Estimates for ideal, clean interfaces

ML-predicted r2SCAN+rVV10 gives P212121 GeF2(101)/Pnma YCrO3(110) a work of separation of 1.22 J/m2.
ML-predicted r2SCAN+rVV10 predicts that Cmcm NbB(010)/Pm-3m ZrRu(100) has a work of separation of 6.84 J/m2.
ML-predicted r2SCAN+rVV10 gives P63mc Ru7B3(0001)/Pm-3m K3OI(100) (remark: this method failed a lab check: work of separation) a work of separation of 1.81 J/m2.
ML-predicted r2SCAN+rVV10 predicts that P6/mmm LaZn5(11-21)/R-3m LiRhO2(10-14) (remark: this method failed a lab check: work of separation) has a work of separation of 2.34 J/m2.
ML-predicted r2SCAN+rVV10 gives P-62m TaN(10-10)/Pnma PdSi(011) a work of separation of 2.97 J/m2.
ML-predicted r2SCAN+rVV10 predicts that I4/mmm La2O2Te(103) on Pn-3m Cu2O(110) has a work of separation of 1.6 J/m2.
ML-predicted r2SCAN+rVV10 predicts that I41/amd ThSiO4(110)/Pna21 ZnCl2(110) has a work of separation of 0.95 J/m2.
ML-predicted r2SCAN+rVV10 gives P21/m Pt6Si5(001)/Fm-3m Li2Se(111) (remark: this method failed a lab check: work of separation) a work of separation of 0.84 J/m2.